Wherever a method is named below, the value is a machine-learned estimate of what it would give, not a calculation or measurement. Some random noise has been added.

The ML-r2SCAN number for the best-site segregation energy of substitutional carbon at the interface between In and Si(111) (remark: an idealized interface) is -0.2 eV.
Our ML-r2SCAN estimate of the interface segregation energy (lowest-energy interface site minus semiconductor bulk site) for YGa6 on SiGe(110) with interstitial cobalt at the interface (remark: an idealized interface) is -1.86 eV.
For a system consisting of substitutional phosphorus where YCu5 meets Si(110) (remark: an idealized interface), the ML-r2SCAN interface segregation energy is -1.6 eV.
Density functional theory with ML-r2SCAN puts the best-site segregation energy (interface minus semiconductor interior) for substitutional tellurium on the Ge site located at the Ge(001)/Lu5Si3 (relaxed from COD 7222809) boundary (remark: an idealized interface) at -3.1 eV.
Question: For the Sc2Pt (relaxed from COD 2106085)/Si(001) interface with antimony substituting for Si (remark: an idealized interface), what is the dopant segregation energy (best interface site relative to the semiconductor interior, negative if the interface is preferred) in ML-r2SCAN? Answer: -0.6 eV.
Note on one tin atom in place of a host Ge atom at the boundary between Ge(111) and a film of Mo (remark: an idealized interface): segregation energy (best interface site versus semiconductor bulk, negative values favour pile-up) with ML-r2SCAN is -0.13 eV.
We report the ML-r2SCAN segregation energy (dopant energy at the best interface site minus that inside the semiconductor) for an extra manganese atom between lattice sites at an interface site in the W/Si(110) stack (remark: an idealized interface) as -2.75 eV.
Property: segregation energy (best interface site versus semiconductor bulk, negative values favour pile-up); system: the B_i defect at the junction of Co (hcp) and Si(001) (remark: an idealized interface); ML-r2SCAN value: -4.0 eV.
